Surrogate-model predictions

crystal	method	remark	work of separation [J/m²]
AlTi4N3(0001)/RbO(011) interface	ML-predicted r2SCAN+rVV10	this method failed a lab check: work of separation	0.62
V3Sn(110)/Co2Si(100) interface	ML-predicted r2SCAN+rVV10	-	6.21
TaAs2(20-1)/LiTl(100) interface	ML-predicted r2SCAN+rVV10	-	1.84
PdCoO2(01-12)/Na3AgO2(110) interface	ML-predicted r2SCAN+rVV10	this method failed a lab check: work of separation	1.14
CuAu3(110)/monoclinic Al2O3(100) interface	ML-predicted r2SCAN+rVV10	this method failed a lab check: work of separation	0.71
Ca(111) on Li3PO4(110) (lithiophosphate structure)	ML-predicted r2SCAN+rVV10	this method failed a lab check: a work of adhesion's change between two substrates	0.48
I-42d AgGaS2(101) on P63mc InN(11-20)	ML-predicted r2SCAN+rVV10	-	1.03
Ta4AlC3(0001)/Rb2Te(111) interface	ML-predicted r2SCAN+rVV10	this method failed a lab check: work of separation	0.96